Estimated by a model fitted to DFT

the hexagonal TaSi₂(0001)/tetragonal Cu₂ZnGeSe₄(001) interface was studied in estimated r2SCAN+rVV10 (remark: this method failed a lab check: work of separation), where its work of separation per unit area equals 1.7 J/m². Within estimated r2SCAN+rVV10, Fm-3m HoS(100) on I41md NbAs(001) is found to have a work of separation per unit area of 2.4 J/m². Within estimated r2SCAN+rVV10, the fcc Pt(111)/tetragonal Sr₂TiO₄(001) interface (remark: this method failed a lab check: work of separation) is found to have a work of separation per unit area of 1.2 J/m². Within estimated r2SCAN+rVV10, the tetragonal TaTe₄(110)/cubic GaP(110) interface (remark: this method failed a lab check: work of separation) is found to have a work of separation per unit area of 0.5 J/m². I4/mcm Mo5Si3(101) on Fm-3m Pb(110) was studied in estimated r2SCAN+rVV10, where its work of separation per unit area equals 2.1 J/m². the rhombohedral PdCoO₂(011̄2)/orthorhombic MgTe₂O₅(010) interface was studied in estimated r2SCAN+rVV10 (remark: this method failed a lab check: work of separation), where its work of separation per unit area equals 1.3 J/m². Within estimated r2SCAN+rVV10, the hexagonal Hf(101̄1)/hexagonal Ru(0001) interface is found to have a work of separation per unit area of 5.1 J/m². Os(0001) in contact with NbN(001) (rock salt structure) was studied in estimated r2SCAN+rVV10 (remark: this method has passed no lab check, and failed one on pairs that react), where its interface separation energy equals 3.8 J/m². Within estimated r2SCAN+rVV10, the cubic LaMg(110)/L10 MnPt(110) interface is found to have a work of separation per unit area of 3 J/m². Within estimated r2SCAN+rVV10, the tetragonal TiAl₃(101)/scheelite-type HfGeO₄(001) interface (remark: this method failed a lab check: work of separation) is found to have a work of separation per unit area of 2.2 J/m². Within estimated r2SCAN+rVV10, the cubic BaTe(100)/monoclinic BiVO₄(010) interface is found to have a work of separation per unit area of 0.9 J/m². Within estimated r2SCAN+rVV10, the C15 HfMo₂(100)/fcc Pt(100) interface is found to have a work of separation per unit area of 6.1 J/m². P63mc MgTe(11-20) on I41/a BaMoO4(112) was studied in estimated r2SCAN+rVV10, where its work of separation per unit area equals 0.7 J/m². P63/mmc Hf(10-10) on I4/mmm SrO2(001) was studied in estimated r2SCAN+rVV10 (remark: this method failed a lab check: work of separation), where its work of separation per unit area equals 7.9 J/m². P63/mmc RhTe(10-10) on P6/mmm YSi2(11-20) was studied in estimated r2SCAN+rVV10, where its work of separation per unit area equals 1.3 J/m². Within estimated r2SCAN+rVV10, R-3m CuCrO2(1-102) on Fm-3m BaSe(100) is found to have a work of separation per unit area of 0.7 J/m².